Approximate values from a learned model

CaRb2O2 in P-3m1 | ML-DFT-r2SCAN | electronic permittivity by r2SCAN 3.22
KTh2(AsO4)3 in Cmc21 | ML-DFT-HSE06 | electronic permittivity 2.97
Sr2Ti4O9F2 in C2/m | ML-DFT-r2SCAN | electronic permittivity 4.54
Rb2MnP2S6 in P21/c | ML-r2SCAN+rVV10 and HSE06 | electronic permittivity 4.01
MnK2S2 in Ibam | ML-r2SCAN and r2SCAN+rVV10 | electronic permittivity 3.62
CdGa2SeS3 in C2 | ML-DFT-r2SCAN | electronic permittivity 5.68
CdSnO3 in R-3 | ML-HSE06, on the structure from r2SCAN | electronic permittivity 4.03
Zr4Tm10O23 in Amm2 | ML-DFT-HSE06 | electronic permittivity 3.75
AgRhCs2H6 in P-3m1 | ML-DFT-HSE06 | electronic permittivity 3.24
Bi2GaInSe6 in R3c | ML-DFT-r2SCAN | electronic permittivity by r2SCAN 10.9
ZnW2O6 in Pmn21 | ML-DFT-HSE06 | electronic permittivity 7.93
SrGeSe2 in Pnma | ML-DFT-HSE06 | electronic permittivity 7.27
ReIn3Sc3O11 in P-1 | ML-r2SCAN and HSE06 | electronic permittivity 4.59
MnK3Cl7 in P4/mbm | ML-r2SCAN+U and HSE06 | electronic permittivity 3.22
Li2SiTeS2 in Cmc21 | ML-DFT-r2SCAN | electronic permittivity by r2SCAN 4.79
OsCa15O16 in Cmcm | ML-DFT-HSE06 | electronic permittivity 3.56